Rough figures, taken from calculations and perturbed at random.

Within the approximate DFT (r2SCAN) approximation, the energy change on moving the impurity from the main interface site to a substitutional site in the first silicon atomic layer for Sb in place of Ge or Si at the interface of Ge on Si(111) (1.95×10¹⁴ per cm²) takes the value about 0.05 eV.
Question: For Cl as an interstitial at the interface of Si0.75Ge0.25 on Si(001) (1.69×10¹⁴ per cm²) (remark: the alloy is an ordered stand-in), what is the energy of an interstitial at the interface relative to the main interface site in approximate hybrid DFT (HSE06)? Answer: about -0.01 eV.
Approximate DFT (r2SCAN) puts the ΔE (substituting for Ga in bulk Al₀.₂₅Ga₀.₇₅As, relative to the main interface site) for the Be-on-Al or Be-on-Ga substitutional defect at the interface of Al₀.₂₅Ga₀.₇₅As on (001) GaAs (1.56 × 10¹⁴ atoms per square centimeter) at 0.1 eV.
Checked the approximate DFT (r2SCAN) ΔE (substituting for P in bulk InP, relative to the main interface site) for the N-on-As or N-on-P substitutional defect at the interface of In₀.₅Al₀.₅As on (001) InP (1.43 × 10¹⁴ atoms per square centimeter) and got about 0.4 eV.
In the case of Zn in place of Al or Ga at the interface of AlN on GaN(0001) (2.85×10¹⁴ per cm²), the total energy with the impurity replacing Ga in the first atomic layer of GaN minus that with it at the main interface site from approximate hybrid DFT (HSE06) is 0.0 eV.
The approximate hybrid DFT (HSE06) energy at the Ge site in the second atomic layer of Si₀.₅Ge₀.₅ relative to the main interface site for a substitutional Ga impurity (Ge or Si site) at the Si₀.₅Ge₀.₅-on-Si(110) interface (1.19 × 10¹⁴ atoms per square centimeter) (remark: the alloy is an ordered stand-in) is 0.1 eV.
